Approximate values: calculated results with some random noise added.

The short answer is that the approximate r²SCAN+rVV10 with HSE06 band edges hole barrier from the lower sheet into the upper for MoTeSe on Mo0.25W0.75S2 (remark: this method failed a lab check: barrier for holes) is about 0.07 eV.
If approximate r²SCAN+rVV10 with HSE06 band edges is used for monolayer LaOCl stacked on monolayer ZrS₂, the resulting electron barrier from the lower sheet into the upper is 2.83 eV.
Property: vacancy formation energy; system: tantalum-vacancy-assisted migration of tantalum-site ruthenium in bcc Ta; approximate DFT-r2SCAN value: about 2.91 eV.
For the electron barrier from the first layer into the second of the junction between In₀.₀₆₂₅Ga₀.₉₃₇₅N and Al₀.₁₈₇₅Ga₀.₈₁₂₅N on a (0001) GaN substrate, approximate HSE06+SOC yields 0.2 eV.
If you need the migration barrier (within the (1 1 1) plane) for S migration by the interstitial mechanism in MgO (Fm-3m, rock-salt, charge +2), approximate DFT-HSE06 gives about 1.05 eV.
The binding energy (positive if they attract) (between neutral defects) that approximate DFT-HSE06 assigns to the nitrogen-silicon pair (N_As–Si_As) in GaAs is 0.17 eV.
Approximate r²SCAN+rVV10 | SiC₂N₄ (110) deposited on Ca₃SiO (100) | work of separation | 0.77 J/m²
In this work, the electron barrier for P63/mmc Sm(0001) on I4122 CdAs2(100) (remark: this method failed a lab check: a barrier's change between two metals on one substrate; 4f levels left out) at the approximate r²SCAN+rVV10 with HSE06 band edges level is 0.00 eV.
Q: What is the approximate DFT-HSE06 transition level below conduction band (+3/+2) for interstitial Ga in wurtzite GaN (P63mc)? A: about 1.0 eV.
